Estimates for ideal, clean interfaces

At the ML-estimated r2SCAN+rVV10 level, P63/mmc BaNiO3(10-10) on R-3 CaPdF6(11-20) shows a work of interfacial separation of 0.9 J m-2. At the ML-estimated r2SCAN+rVV10 level, a film of PdSb₂(111) on GaS(0001) (remark: this method failed a lab check: work of separation) shows a work of interfacial separation of 0.51 J m-2. According to ML-estimated r2SCAN+rVV10, a film of Ge(111) on PbI₂(0001) has a work of interfacial separation of 0.3 J m-2. According to ML-estimated r2SCAN+rVV10, a film of Ag(110) on Cu₂O(111) (remark: this method failed a lab check: work of separation) has a work of interfacial separation of 1.66 J m-2. At the ML-estimated r2SCAN+rVV10 level, the Rh(111)–TeO₂(101) interface (remark: this method failed a lab check: a work of adhesion's change between two substrates) shows a work of separation (WoS) of 1.17 J m-2. According to ML-estimated r2SCAN+rVV10, a film of ZrGe₂(010) on cubic CdS(100) (remark: this method failed a lab check: work of separation) has a work of interfacial separation of 1.85 J m-2. At the ML-estimated r2SCAN+rVV10 level, Cmcm ZrSi2(010) on P4/mmm Ba2Nb5O9(001) shows a work of interfacial separation of 2 J m-2. At the ML-estimated r2SCAN+rVV10 level, Fm-3m LaH2(110) on I-42d CuAlS2(101) (remark: this method failed a lab check: work of separation) shows a work of interfacial separation of 1.26 J m-2. According to ML-estimated r2SCAN+rVV10, the Tl(0001)–LaInO₃(100) interface (remark: this method failed a lab check: a work of adhesion's change between two substrates) has a work of separation (WoS) of 0.78 J m-2. According to ML-estimated r2SCAN+rVV10, a film of Pd(100) on TbPO₄(110) (remark: this method failed a lab check: work of separation) has a work of interfacial separation of 0.94 J m-2. At the ML-estimated r2SCAN+rVV10 level, a film of TiN(100) on YbSi₂(101̄1) shows a work of interfacial separation of 1.15 J m-2. At the ML-estimated r2SCAN+rVV10 level, a film of Zr₂Ni(101) on PtSb(101̄1) shows a work of interfacial separation of 3.81 J m-2. According to ML-estimated r2SCAN+rVV10, a film of TiAl(001) on CuInSe₂(110) (remark: this method failed a lab check: work of separation) has a work of interfacial separation of 2.95 J m-2. According to ML-estimated r2SCAN+rVV10, a film of SrRuO₃(010) on Ba₃SnO(110) has a work of interfacial separation of 1.92 J m-2. At the ML-estimated r2SCAN+rVV10 level, K(110) on Ta-ended TaB2(0001) (aluminium diboride structure) (remark: this method has passed no lab check, and failed one on pairs that react) shows a work of separation (WoS) of 0.87 J m-2. According to ML-estimated r2SCAN+rVV10, a film of SrY₂O₄(001) on AlF₃(112̄0) has a work of interfacial separation of 1.57 J m-2. At the ML-estimated r2SCAN+rVV10 level, a film of AlAs(111)B on MgAl₂Se₄(0001) shows a work of interfacial separation of 0.4 J m-2. At the ML-estimated r2SCAN+rVV10 level, Pm-3m LuPd(110) on F-43m CdTe(110) (remark: this method failed a lab check: work of separation) shows a work of interfacial separation of 1.47 J m-2. At the ML-estimated r2SCAN+rVV10 level, P4/mmm MnIr(112) on Pm-3m HoMg(100) shows a work of interfacial separation of 3.55 J m-2. According to ML-estimated r2SCAN+rVV10, the K(110)–corundum-type In₂O₃(112̄0) interface (remark: this method failed a lab check: a work of adhesion's change between two substrates) has a work of separation (WoS) of 1.12 J m-2. At the ML-estimated r2SCAN+rVV10 level, a film of LiZn(111) on V(100) shows a work of interfacial separation of 2.32 J m-2. At the ML-estimated r2SCAN+rVV10 level, P-62m Pt2Ge(10-10) on Pnnm Pd2B(101) shows a work of interfacial separation of 3.23 J m-2. At the ML-estimated r2SCAN+rVV10 level, P4/nmm CaHCl(001) on I-42m Cu2ZnGeS4(001) shows a work of interfacial separation of 0.38 J m-2. At the ML-estimated r2SCAN+rVV10 level, P6222 NbGe2(10-11) on F-43m BN(100) (remark: this method failed a lab check: work of separation) shows a work of interfacial separation of 2.51 J m-2. According to ML-estimated r2SCAN+rVV10, a film of Cu₃Sn(100) on Co₂FeAl(111) has a work of interfacial separation of 3.36 J m-2. At the ML-estimated r2SCAN+rVV10 level, a film of Ti₂C(100) on YbIn(100) shows a work of interfacial separation of 2.41 J m-2. At the ML-estimated r2SCAN+rVV10 level, P6/mmm YSi2(10-10) on Cmcm NiB(111) shows a work of interfacial separation of 2.2 J m-2. According to ML-estimated r2SCAN+rVV10, a film of TiAl(101) on LaGaO₃(100) (remark: this method failed a lab check: work of separation) has a work of interfacial separation of 2.4 J m-2. According to ML-estimated r2SCAN+rVV10, a film of bcc W(110) on NaF(100) (remark: this method failed a lab check: work of separation) has a work of interfacial separation of 0.33 J m-2. At the ML-estimated r2SCAN+rVV10 level, a film of Fe₄N(100) on tetragonal HfO₂(100) (remark: this method failed a lab check: work of separation) shows a work of interfacial separation of 2.21 J m-2. According to ML-estimated r2SCAN+rVV10, a film of Ca₂Ge(100) on SiC(110) [F4̄3m] has a work of interfacial separation of 1.56 J m-2. According to ML-estimated r2SCAN+rVV10, a film of SiSe₂(010) on rhombohedral CuAlO₂(011̄2) has a work of interfacial separation of 0.41 J m-2.